Predictions of a model fitted to DFT for possibly hypothetical materials (not simulated directly):

Crystal  Space group  Case  Theory  Remark  Formation energy in the 0 charge state with the Fermi level at the valence band maximum [eV]
c-BN  -  interstitial H, defect formation energy minimized over growth conditions  ML-r2SCAN with HSE06 band edges  further charges may be stable  6.17
Ga2InSb3  I-4m2  In on the Ga site, defect formation energy minimized over growth conditions  ML-r2SCAN+rVV10 with HSE06 band edges  further charges may be stable  0.00
ordered Cd0.25Zn0.75Se  P-4m2  interstitial H, defect formation energy minimized over growth conditions  ML-r2SCAN+rVV10 with HSE06 band edges  further charges may be stable  2.65
MnBeS2  I-42d  vacant S site, defect formation energy minimized over growth conditions  ML-r2SCAN with HSE06 band edges  further charges may be stable  2.39
GaF3  P4/nmm  interstitial H, defect formation energy minimized over growth conditions  ML-r2SCAN with HSE06 band edges  further charges may be stable  2.75
Zn2BeO3  Imm2  F substituting for O, defect formation energy minimized over growth conditions  ML-r2SCAN with HSE06 band edges  further charges may be stable  1.27
ScAl3C3  P63/mmc  interstitial Cu, in the growth that favours it most  ML-r2SCAN with HSE06 band edges  further charges may be stable  2.66
Sr2GeO4  P2_1/c  As substituting for Ge, defect formation energy minimized over growth conditions  ML-r2SCAN with HSE06 band edges  further charges may be stable  1.15